Estimates from a network trained on simulations for known or invented materials

ML-HSE06 + spin-orbit coupling run on ZnSe0.3125Te0.6875/In0.25Al0.75P heterostructure (substrate: GaAs0.8125Sb0.1875(001)) (remark: this method failed a lab check) finished: barrier height for electrons going from ZnSe0.3125Te0.6875 to In0.25Al0.75P = -0.52 eV
ML-HSE06 + spin-orbit coupling run on In0.25Ga0.75As/In0.6875Ga0.3125P heterostructure (substrate: InP(001)) (remark: this method failed a lab check) finished: barrier height for electrons going from In0.25Ga0.75As to In0.6875Ga0.3125P = 0.33 eV
ML-HSE06 + spin-orbit coupling run on In0.125Al0.8125Ga0.0625N/In0.25Al0.75N heterostructure (substrate: Al0.1875Ga0.8125N(10−10)) (remark: this method failed a lab check) finished: barrier height for electrons going from In0.125Al0.8125Ga0.0625N to In0.25Al0.75N = -0.45 eV
ML-HSE06 + spin-orbit coupling run on aluminum antimonide/In0.5Al0.5As0.75Sb0.25 heterostructure (substrate: AlAs(001)) (remark: this method failed a lab check) finished: barrier height for electrons going from AlSb to In0.5Al0.5As0.75Sb0.25 = 0.07 eV
ML-HSE06 + spin-orbit coupling run on In0.75Ga0.25As0.1875P0.8125/AlAs0.75Sb0.25 on In0.5625Ga0.4375As(001) (remark: this method failed a lab check) finished: barrier height for electrons going from In0.75Ga0.25As0.1875P0.8125 to AlAs0.75Sb0.25 = 0.46 eV
ML-HSE06 + spin-orbit coupling run on cadmium sulfide/MgSe0.3125Te0.6875 heterostructure (substrate: MgSe0.3125Te0.6875(110)) (remark: this method failed a lab check) finished: barrier height for electrons going from CdS to MgSe0.3125Te0.6875 = 1.58 eV
ML-HSE06 + spin-orbit coupling run on In0.375Ga0.625As/In0.625Al0.375As heterostructure (substrate: InP(110)) (remark: this method failed a lab check) finished: barrier height for electrons going from In0.375Ga0.625As to In0.625Al0.375As = 0.42 eV
ML-HSE06 + spin-orbit coupling run on Al0.0625Ga0.9375Sb/In0.5Al0.5As0.1875Sb0.8125 heterostructure (substrate: GaSb(001)) (remark: this method failed a lab check) finished: barrier height for electrons going from Al0.0625Ga0.9375Sb to In0.5Al0.5As0.1875Sb0.8125 = 0.17 eV
ML-HSE06 + spin-orbit coupling run on Al0.8125Ga0.1875As0.375Sb0.625/In0.9375Ga0.0625As heterostructure (substrate: GaAs0.25P0.75(001)) (remark: this method failed a lab check) finished: barrier height for electrons going from Al0.8125Ga0.1875As0.375Sb0.625 to In0.9375Ga0.0625As = -0.40 eV
ML-HSE06 + spin-orbit coupling run on In0.1875Al0.8125Sb/In0.25Al0.75As0.75Sb0.25 heterostructure (substrate: Al0.5Ga0.5Sb(001)) (remark: this method failed a lab check) finished: barrier height for electrons going from In0.1875Al0.8125Sb to In0.25Al0.75As0.75Sb0.25 = -0.49 eV
ML-HSE06 + spin-orbit coupling run on In0.6875Ga0.3125As/silicon heterostructure (substrate: InP(110)) (remark: this method failed a lab check) finished: barrier height for electrons going from In0.6875Ga0.3125As to Si = 0.00 eV
ML-HSE06 + spin-orbit coupling run on Al0.1875Ga0.8125As/In0.4375Ga0.5625As0.3125Sb0.6875 on GaSb(001) (remark: this method failed a lab check) finished: barrier height for electrons going from Al0.1875Ga0.8125As to In0.4375Ga0.5625As0.3125Sb0.6875 = 0.19 eV
ML-HSE06 + spin-orbit coupling run on MgSe0.9375Te0.0625/Hg0.375Mg0.625Se heterostructure (substrate: AlSb(110)) (remark: this method failed a lab check) finished: barrier height for electrons going from MgSe0.9375Te0.0625 to Hg0.375Mg0.625Se = -1.01 eV
ML-HSE06 + spin-orbit coupling run on In0.8125Ga0.1875As/In0.875Al0.125As0.4375P0.5625 heterostructure (substrate: InP(001)) (remark: this method failed a lab check) finished: barrier height for electrons going from In0.8125Ga0.1875As to In0.875Al0.125As0.4375P0.5625 = 0.40 eV
ML-HSE06 + spin-orbit coupling run on Si0.9375Sn0.0625/Al0.71875Ge0.15625O0.125 heterostructure (substrate: Si0.25Ge0.75(001)) (remark: this method failed a lab check) finished: barrier height for electrons going from Si0.9375Sn0.0625 to Al0.71875Ge0.15625O0.125 = 0.29 eV
ML-HSE06 + spin-orbit coupling run on In0.375Ga0.625As/In0.1875Ga0.8125As0.4375P0.5625 heterostructure (substrate: GaAs(001)) (remark: this method failed a lab check) finished: barrier height for electrons going from In0.375Ga0.625As to In0.1875Ga0.8125As0.4375P0.5625 = 0.46 eV
ML-HSE06 + spin-orbit coupling run on In0.5625Ga0.4375As/Al0.375Ga0.625As0.4375Sb0.5625 heterostructure (substrate: GaAs(001)) (remark: this method failed a lab check) finished: barrier height for electrons going from In0.5625Ga0.4375As to Al0.375Ga0.625As0.4375Sb0.5625 = 0.71 eV
ML-HSE06 + spin-orbit coupling run on GaAs0.8125P0.1875/In0.3125Al0.5Ga0.1875P heterostructure (substrate: GaAs0.8125P0.1875(001)) (remark: this method failed a lab check) finished: barrier height for electrons going from GaAs0.8125P0.1875 to In0.3125Al0.5Ga0.1875P = -0.08 eV
ML-HSE06 + spin-orbit coupling run on In0.5Ga0.5As0.625P0.375/In0.3125Al0.5Ga0.1875As on In0.5625Al0.4375P(001) (remark: this method failed a lab check) finished: barrier height for electrons going from In0.5Ga0.5As0.625P0.375 to In0.3125Al0.5Ga0.1875As = 0.36 eV
ML-HSE06 + spin-orbit coupling run on indium antimonide/In0.5Ga0.5As0.6875P0.3125 heterostructure (substrate: In0.125Al0.875Sb(001)) (remark: this method failed a lab check) finished: barrier height for electrons going from InSb to In0.5Ga0.5As0.6875P0.3125 = -0.58 eV
ML-HSE06 + spin-orbit coupling run on indium arsenide/In0.5625Al0.375Ga0.0625Sb heterostructure (substrate: CdSe(001)) (remark: this method failed a lab check) finished: barrier height for electrons going from InAs to In0.5625Al0.375Ga0.0625Sb = 1.17 eV
ML-HSE06 + spin-orbit coupling run on Al0.5625Ga0.4375As/In0.625Al0.125Ga0.25As0.5P0.5 heterostructure (substrate: GaAs(001)) (remark: this method failed a lab check) finished: barrier height for electrons going from Al0.5625Ga0.4375As to In0.625Al0.125Ga0.25As0.5P0.5 = -0.46 eV
ML-HSE06 + spin-orbit coupling run on In0.125Ga0.875As0.125Sb0.875/AlAs0.0625Sb0.9375 on InAs(110) (remark: this method failed a lab check) finished: barrier height for electrons going from In0.125Ga0.875As0.125Sb0.875 to AlAs0.0625Sb0.9375 = 0.58 eV
ML-HSE06 + spin-orbit coupling run on Si/Si0.78125Ge0.21875 on Si0.5Ge0.5(001) (remark: this method failed a lab check) finished: barrier height for electrons going from Si to Si0.78125Ge0.21875 = 0.18 eV